chalcopyrite-ordered InGaAs2, As_Ga defect / ML-r2SCAN with HSE06 band edges (remark: further charges may be stable) / transition level above valence band (0/-1) 1.28 eV
BaClF (P4/nmm, #129), O_F defect / ML-r2SCAN with HSE06 band edges (remark: further charges may be stable) / transition level above valence band (0/-1) 2.69 eV
Zn3TeO2 (Cc), Zn vacancy / ML-HSE06 (remark: further charges may be stable) / transition level above valence band (0/-1) 0.52 eV
La2Pd2O5 (P42/m), Cl on O's site / ML-HSE06 (remark: further charges may be stable) / transition level above valence band (0/-1) 2.40 eV
Rb3ScV2O8 (P-3m1, #164), Nb_Sc defect / ML-r2SCAN with HSE06 band edges (remark: further charges may be stable) / transition level above valence band (0/-1) 4.52 eV
La2O3 (P-3m1, #164), Ga_La defect / ML-PBE0 (remark: further charges may be stable) / transition level above valence band (0/-1) 4.60 eV
Y2Si2O7 (P2_1/c, #14), Hf_Y defect / ML-HSE06 (remark: further charges may be stable) / transition level above valence band (0/-1) 6.56 eV
MgAlC2I2Br4 (P2_1, #4), Br_i defect / ML-HSE06 (remark: further charges may be stable) / transition level above valence band (0/-1) 1.20 eV